Surrogate-model predictions for possibly hypothetical materials (not first-principles results).

Ba3O18PaTa5 (space group P321, no. 150) by ML-r2SCAN shifted to the HSE06 gap => direct absorption onset at α = 10 μm⁻¹ 5.5 eV
NaPa2Rb3Se6 (space group C2/m, no. 12) by ML-r2SCAN+rVV10 shifted to the HSE06 gap => direct absorption onset at α = 10 μm⁻¹ 4.6 eV
CsS2Sm (space group R-3m, no. 166) by ML-r2SCAN+rVV10 shifted to the HSE06 gap => direct absorption onset at α = 10 μm⁻¹ 3.7 eV
As2O7PdZn (space group Imma, no. 74) by ML-r2SCAN shifted to the HSE06 gap => direct absorption onset at α = 10 μm⁻¹ 4.4 eV
Ag2CsF10LiLu2 (space group C2/c, no. 15) by ML-r2SCAN shifted to the HSE06 gap => direct absorption onset at α = 10 μm⁻¹ 7.6 eV
rubidium indium pyrophosphate (RbInP2O7) (space group P21/c, no. 14) by ML-r2SCAN shifted to the HSE06 gap => direct absorption onset at α = 10 μm⁻¹ 7.7 eV
Cs4RbNa3H8 (space group R-3m) by ML-r2SCAN+rVV10 shifted to the HSE06 gap => direct absorption onset at α = 10 μm⁻¹ 4.3 eV
B22H34O4 (space group P-1) by ML-r2SCAN+rVV10 shifted to the HSE06 gap => direct absorption onset at α = 10 μm⁻¹ 5.8 eV
K2SF8 (space group Imm2) by ML-r2SCAN shifted to the HSE06 gap => direct absorption onset at α = 10 μm⁻¹ 8.9 eV
C26H22N4O2 (space group P-1) by ML-r2SCAN+rVV10 shifted to the HSE06 gap => direct absorption onset at α = 10 μm⁻¹ 3.2 eV
ClF3H12O3S16 (space group P-1, no. 2) by ML-r2SCAN+rVV10 shifted to the HSE06 gap => direct absorption onset at α = 10 μm⁻¹ 4.0 eV
Ca16NiO32Si7 (space group Cm, no. 8) by ML-r2SCAN shifted to the HSE06 gap => direct absorption onset at α = 10 μm⁻¹ 3.7 eV
Cs4LaY3Te2S6 (space group R-3m) by ML-r2SCAN+rVV10 shifted to the HSE06 gap => direct absorption onset at α = 10 μm⁻¹ 3.3 eV
K3O8P2Tm (space group P21/m, no. 11) by ML-r2SCAN shifted to the HSE06 gap => direct absorption onset at α = 10 μm⁻¹ 8.2 eV
CoTi2Se2(PSe4)2 (space group C2/c) by ML-r2SCAN+U shifted to the HSE06 gap => direct absorption onset at α = 10 μm⁻¹ 1.5 eV
Al6Ba9Br6Li4O17 (space group P21, no. 4) by ML-r2SCAN shifted to the HSE06 gap => direct absorption onset at α = 10 μm⁻¹ 6.5 eV
calcium peroxide (CaO2) (space group P-1, no. 2) by ML-r2SCAN shifted to the HSE06 gap => direct absorption onset at α = 10 μm⁻¹ 6.2 eV
ZrTiCo4F12 (space group P2/m) by ML-r2SCAN shifted to the HSE06 gap => direct absorption onset at α = 10 μm⁻¹ 5.2 eV
Ac2IrNiO8 (space group P-1, no. 2) by ML-r2SCAN+U shifted to the HSE06 gap => direct absorption onset at α = 10 μm⁻¹ 1.7 eV
Ca6NbO12Pu (space group P1, no. 1) by ML-r2SCAN shifted to the HSE06 gap => direct absorption onset at α = 10 μm⁻¹ 3.8 eV
CuS4SrTa (space group P21/m, no. 11) by ML-r2SCAN+rVV10 shifted to the HSE06 gap => direct absorption onset at α = 10 μm⁻¹ 3.2 eV
Cs2F6LiYb (space group P1, no. 1) by ML-r2SCAN shifted to the HSE06 gap => direct absorption onset at α = 10 μm⁻¹ 9.5 eV
Ca3Sn2Se7 (space group P63) by ML-r2SCAN+rVV10 shifted to the HSE06 gap => direct absorption onset at α = 10 μm⁻¹ 2.8 eV
Al2BaTe4 (space group I-4, no. 82) by ML-r2SCAN+rVV10 shifted to the HSE06 gap => direct absorption onset at α = 10 μm⁻¹ 3.4 eV
Th6H18FeHgN4Sb2Se5 (space group P-1) by ML-r2SCAN+rVV10 shifted to the HSE06 gap => direct absorption onset at α = 10 μm⁻¹ 2.5 eV
(C6H8N4)Br2 (space group P312) by ML-r2SCAN+rVV10 shifted to the HSE06 gap => direct absorption onset at α = 10 μm⁻¹ 4.8 eV
C16F15 (space group P-1, no. 2) by ML-r2SCAN+rVV10 shifted to the HSE06 gap => direct absorption onset at α = 10 μm⁻¹ 3.0 eV
CdCr2F12MoTl2 (space group R3m, no. 160) by ML-r2SCAN+U shifted to the HSE06 gap => direct absorption onset at α = 10 μm⁻¹ 5.5 eV
AsH28C23N3O5 (space group Cmc21) by ML-r2SCAN+rVV10 shifted to the HSE06 gap => direct absorption onset at α = 10 μm⁻¹ 4.5 eV
KCeO(AsO4) (space group C2/c) by ML-r2SCAN shifted to the HSE06 gap => direct absorption onset at α = 10 μm⁻¹ 4.7 eV
C11H13FSe4 (space group C2) by ML-r2SCAN+rVV10 shifted to the HSE06 gap => direct absorption onset at α = 10 μm⁻¹ 3.2 eV
C9H12N2O3S (space group P-1, no. 2) by ML-r2SCAN+rVV10 shifted to the HSE06 gap => direct absorption onset at α = 10 μm⁻¹ 4.2 eV